Estimated by a model fitted to DFT

formula & space group & system & functional & remark & result \\
\hline
4H-SiC & - & substitutional Si on the C sublattice beside Cl in place of one Si atom & ML-HSE06 & shallow levels aren't counted & transition level for +2/+1 relative to the VBM 1.07 eV \\
HfO2 & Pca21 & C in interstitial configuration in charge state 0, polar orthorhombic & estimated r2SCAN & - & rate-limiting migration barrier 1.32 eV \\